crystal  space group  case  method  remark  result
cubic GaCu₄Sc  F4̄3m, cubic  -  ML-r²SCAN, quasi-harmonic to first order  -  direction-averaged linear expansion coefficient αL(300 K) computed with the r2SCAN functional 15.1 ×10⁻⁶ K⁻¹
In (101)/rutile-type MgF₂ (101)  -  -  ML-r²SCAN+rVV10 with HSE06 band edges  -  Ec − EF at the interface 2.68 eV
orthorhombic TiNbAsC₃  Fmmm, orthorhombic  neutral vacant C site, C-rich  ML-DFT-r2SCAN  -  formation energy E_f -0.20 eV
P16Se21S3  Cmmm  S vacancy, in the growth that favours it most  ML-r²SCAN+rVV10 with HSE06 band edges  further charges may be stable  formation energy ΔEf with the Fermi level at the center of the bandgap 0.59 eV
InSc2Sb3  Cc  Sb on Sc's site  ML-DFT-HSE06  further charges may be stable  transition level ε(-1/0) measured from the VBM 0.86 eV
orthorhombic Sr₄RhTaO₈  Cmmm, orthorhombic  H interstitial defect, under the most favorable growth conditions for the defect  ML-r²SCAN with HSE06 band edges  further charges may be stable  formation energy ΔEf with the Fermi level at the center of the bandgap 1.38 eV
rhombohedral Bi₂GeTe₄ (0001) on top of cubic FeCo (110)  -  -  ML-r²SCAN+rVV10  this method failed a lab check  work per unit area to separate the interface into two free surfaces 1.57 J/m2
junction between PbTiO₃ and AgSbO₃, pseudomorphic on PrScO₃(001)  -  -  an ML model of a dielectric-dependent hybrid + SOC  this method failed a lab check  valence band discontinuity ΔEv (positive if higher in PbTiO₃) 0.42 eV
monoclinic RbAlP₂S₇  C2, monoclinic  -  ML-r²SCAN+rVV10, quasi-harmonic to first order  -  direction-averaged linear expansion coefficient αL(300 K) computed with the r2SCAN functional 20.0 ×10⁻⁶ K⁻¹
melt-quenched amorphous 56.8SiO₂-33.9MgO-9.3Al₂O₃ (mol%)  -  -  ML-r²SCAN+rVV10  a learned potential made the glass  Young's modulus (Y) 92 GPa
rhombohedral NiSn(BO₃)₂  R3̄, rhombohedral  (32̄1̄2) surface  ML-r²SCAN+U  -  ionization potential (IP) 7.18 eV
YGa₆/AlN (0001) Schottky junction  -  -  ML-r²SCAN with HSE06 band edges  this method failed a lab check  Ec − EF at the interface 2.20 eV
monoclinic ScNbO₄  P2/c, monoclinic  O vacancy (Va_O) diffusion, ion charge: -2, path: the easiest  ML-r²SCAN on a learned potential's paths  -  migration energy ΔEm 1.05 eV
melt-quenched amorphous 65.9SiO₂-22La₂O₃-12.2SnO₂ (mol%)  -  -  ML-r²SCAN with HSE06's shift  a learned potential made the glass; this method failed a lab check  estimated Tauc optical gap 5.56 eV
orthorhombic Pb₂BiAlS₅  Cmc2₁, orthorhombic  B atom occupying a Pb lattice site, under the most favorable growth conditions for the defect  ML-r²SCAN with HSE06 band edges  further charges may be stable  formation energy ΔEf with the Fermi level at the center of the bandgap 1.55 eV
amorphous Hf46Si39Ba15 oxide  -  -  ML-DFT-r2SCAN  a learned potential made the glass  zero-frequency dielectric constant 11.0
hexagonal CaGa₃SeS₃  P6₃/mmc, hexagonal  N atom occupying a S lattice site  ML-DFT-HSE06  further charges may be stable  transition level ε(-1/0) measured from the VBM 0.46 eV
monoclinic Y₄Al₁₉Co₆Cu₃Ni₆  C2/c, monoclinic  -  ML-DFT-r2SCAN  -  bulk elastic modulus 130 GPa
SrPd(BO3)2  Pmn21  -  ML-DFT-HSE06  without LO-TO splitting  maximum zone-center phonon frequency (no LO-TO splitting) 1475 cm⁻¹
cubic KSrHgSb  F4̄3m, cubic  -  ML-r²SCAN+rVV10  -  me* 0.234 m_e
Cu  -  Ge at infinite dilution  ML-DFT-r2SCAN  -  solution energy referenced to the solute's elemental chemical potential 0.05 eV
tetragonal U₆Ta₂In₂GaPd₄  I4/m, tetragonal  -  ML-DFT-r2SCAN  -  Drude plasma energy ħΩ_p 1.70 eV
melt-quenched amorphous Ge₃₂Se₄₂Te₂₆  -  -  ML-DFT-r2SCAN  a learned potential made the glass  zero-frequency dielectric constant 13.3
Fe3B2C2  R-3m  -  ML-DFT-r2SCAN  -  intrinsic resistivity at 300 K 42.0 uOhm cm